{"compound": "Sc3TlTe2", "space_group": "Immm", "system": "(010) surface plane", "method": "ML-r²SCAN+rVV10", "γ_surf [J m-2]": 0.70}
{"compound": "Lu12Zr10GeSiO42", "space_group": "R-3", "method": "ML-DFT (r2SCAN)", "remark": "without LO-TO splitting", "highest optical phonon frequency at Γ [cm^-1]": 776}
{"compound": "In0.0625Al0.9375As0.375P0.625/In0.125Al0.75Ga0.125As0.625Sb0.375 heterojunction, (110) orientation, at the in-plane lattice constant of AlAs0.55Sb0.45", "method": "ML-HSE06 + SOC", "remark": "this method failed a lab check", "VBO (In0.0625Al0.9375As0.375P0.625 relative to In0.125Al0.75Ga0.125As0.625Sb0.375) [eV]": -0.55}
{"compound": "Y2GaGeRh", "space_group": "C2/m", "method": "ML-DFT (r2SCAN)", "plasma frequency [eV]": 2.52}
{"compound": "monolayer BiOCl on VSe2", "method": "ML-r²SCAN+rVV10", "unrelaxed work of separation W_sep [J m-2]": 0.23}
{"compound": "Al0.5625Ga0.4375As0.9375Sb0.0625/Al0.75Ga0.25As0.9375Sb0.0625 heterojunction, (001) orientation, at the in-plane lattice constant of InP", "method": "ML-HSE06 + SOC", "remark": "this method failed a lab check", "VBO (Al0.5625Ga0.4375As0.9375Sb0.0625 relative to Al0.75Ga0.25As0.9375Sb0.0625) [eV]": 0.11}
{"compound": "tetragonal BaWO4(001) on a rhombohedral IrF3(01-12) substrate", "method": "ML-r²SCAN+rVV10 with HSE06 band edges", "VBO (BaWO4 relative to IrF3) [eV]": -1.94}
{"compound": "Na4Fe2O5", "space_group": "P2_1/c", "method": "ML-r²SCAN+U", "remark": "without LO-TO splitting", "highest optical phonon frequency at Γ [cm^-1]": 718}
{"compound": "Hf2SeS2", "space_group": "C2/m", "method": "ML-DFT (r2SCAN)", "predicted electronic band gap [eV]": 0.00}
{"compound": "C18H20O4", "space_group": "P-1", "method": "ML-r²SCAN+rVV10", "heat of formation [eV atom⁻¹]": -0.21}
{"compound": "Sr2VF8", "space_group": "C2/m", "system": "(20-1) surface plane, from the bulk band edges", "method": "ML-hybrid DFT (HSE06)", "ionization potential (IP) [eV]": 8.81}
{"compound": "Li3ZrNbTe2O12", "space_group": "P1", "method": "ML-hybrid DFT (HSE06)", "predicted electronic band gap [eV]": 4.10}